ML estimates for real and hypothetical materials (not first-principles results)

Sc5SeTe5 (C2/m, monoclinic) by ML-GGA-PBEsol => resistivity at 300 K 45.5 μΩ cm
Fe2GaGe (I4/mmm), (001) surface by ML-r²SCAN => work function 4.47 eV